MgGe2O5 (space group Pnma), O vacancy defect (VO), in the growth that favours it most
functional: ML-r2SCAN with HSE06 band edges
remark: further charges may be stable
defect formation enthalpy with the Fermi energy at midgap: 0.52 eV

CuYBaTe3 (space group Cmcm), F on the Te site (FTe), in the growth that favours it most
functional: ML-r2SCAN+rVV10 with HSE06 band edges
remark: further charges may be stable
defect formation enthalpy with the Fermi energy at midgap: 1.87 eV

K2SiO3 (space group P21/c), Ga on Si's site, in the growth that favours it most
functional: ML-r2SCAN with HSE06 band edges
remark: further charges may be stable
defect formation enthalpy with the Fermi energy at midgap: 0.36 eV

Ba2LaSbO6 (space group P21/c), Ba on La's site, in the growth that favours it most
functional: ML-r2SCAN with HSE06 band edges
remark: further charges may be stable
defect formation enthalpy with the Fermi energy at midgap: -0.23 eV

SnMgAsP (space group I212121), Mn on the Sn site (MnSn)
functional: an ML model of the study of a defect (r2SCAN+rVV10, against HSE06's band edges)
remark: further charges may be stable
defect formation energy (DFE) with E_F at the center of the band gap, under defect-favoring growth conditions: 1.61 eV

GaN (space group P63mc), Zr on the Ga site (ZrGa), in the growth that favours it most
functional: ML-r2SCAN with HSE06 band edges
remark: further charges may be stable
defect formation enthalpy with the Fermi energy at midgap: 0.91 eV

WCaO4 (space group P2/c), Ca self-interstitial (Ca_i), in the growth that favours it most
functional: ML-r2SCAN with HSE06 band edges
remark: further charges may be stable
defect formation enthalpy with the Fermi energy at midgap: 1.44 eV

MgSiP2 (space group I-42d), H in an interstitial position (H_i), in the growth that favours it most
functional: ML-r2SCAN with HSE06 band edges
remark: further charges may be stable
defect formation enthalpy with the Fermi energy at midgap: 1.34 eV

SnBi12O20 (space group I23), Sb on the Sn site (SbSn), in the growth that favours it most
functional: ML-r2SCAN with HSE06 band edges
remark: further charges may be stable
defect formation enthalpy with the Fermi energy at midgap: -0.86 eV

AlMgYSe4 (space group Imma), Pd on the Mg site (PdMg), in the growth that favours it most
functional: ML-r2SCAN+rVV10 with HSE06 band edges
remark: further charges may be stable
defect formation enthalpy with the Fermi energy at midgap: 0.81 eV

PbTiGeO6 (space group P21/c), Br on O's site
functional: an ML model of the study of a defect (r2SCAN, against HSE06's band edges)
remark: further charges may be stable
defect formation energy (DFE) with E_F at the center of the band gap, under defect-favoring growth conditions: 2.44 eV

ordered CdTe0.25Se0.75 (space group Pmm2), Sn on the Cd site (SnCd), in the growth that favours it most
functional: ML-r2SCAN+rVV10 with HSE06 band edges
remark: further charges may be stable
defect formation enthalpy with the Fermi energy at midgap: 0.40 eV

Pd3Ta2Se8 (space group Pbam), Cr on the Ta site (CrTa), in the growth that favours it most
functional: ML-r2SCAN with HSE06 band edges
remark: further charges may be stable
defect formation enthalpy with the Fermi energy at midgap: 1.01 eV

Ba2YF7 (space group C2/c), Cl on F's site, in the growth that favours it most
functional: ML-r2SCAN+rVV10 with HSE06 band edges
remark: further charges may be stable
defect formation enthalpy with the Fermi energy at midgap: 1.00 eV

AlZn3AsS3 (space group R3m), Cl in an interstitial position (Cl_i)
functional: an ML model of the study of a defect (r2SCAN+rVV10, against HSE06's band edges, with one trapped carrier's self-interaction removed)
remark: further charges may be stable
defect formation energy (DFE) with E_F at the center of the band gap, under defect-favoring growth conditions: 3.32 eV

InZnCdLiTe4 (space group I-4), Li-on-In antisite (LiIn), in the growth that favours it most
functional: ML-r2SCAN+rVV10 with HSE06 band edges
remark: further charges may be stable
defect formation enthalpy with the Fermi energy at midgap: 0.86 eV

Ga2BaGe2O8 (space group P21/c), Al on the Ge site (AlGe), in the growth that favours it most
functional: ML-r2SCAN with HSE06 band edges
remark: further charges may be stable
defect formation enthalpy with the Fermi energy at midgap: 1.00 eV

Sr4CaO5 (space group I4/m), Li on Sr's site, in the growth that favours it most
functional: ML-r2SCAN with HSE06 band edges
remark: further charges may be stable
defect formation enthalpy with the Fermi energy at midgap: 0.13 eV

Y4Si2O7S3 (space group I41/amd), interstitial H, in the growth that favours it most
functional: ML-r2SCAN with HSE06 band edges
remark: further charges may be stable
defect formation enthalpy with the Fermi energy at midgap: 1.44 eV

IrRh2Cu3O6 (space group C2/m), Rh-on-Cu antisite (RhCu), in the growth that favours it most
functional: ML-r2SCAN with HSE06 band edges
remark: further charges may be stable
defect formation enthalpy with the Fermi energy at midgap: 1.24 eV

InYO3 (space group Ibca), In-on-Y antisite (InY), in the growth that favours it most
functional: ML-r2SCAN with HSE06 band edges
remark: further charges may be stable
defect formation enthalpy with the Fermi energy at midgap: 0.17 eV

Cd4Se3S (space group Pmn21), interstitial Fe
functional: an ML model of the study of a defect (r2SCAN, against HSE06's band edges)
remark: further charges may be stable
defect formation energy (DFE) with E_F at the center of the band gap, under defect-favoring growth conditions: 1.21 eV

Ba2MgB2O6 (space group R-3m), Mg vacancy defect (VMg), in the growth that favours it most
functional: ML-r2SCAN with HSE06 band edges
remark: further charges may be stable
defect formation enthalpy with the Fermi energy at midgap: -0.70 eV

NiSr2O3 (space group Pnma), Sr-on-Ni antisite (SrNi), in the growth that favours it most
functional: ML-r2SCAN with HSE06 band edges
remark: further charges may be stable
defect formation enthalpy with the Fermi energy at midgap: 2.53 eV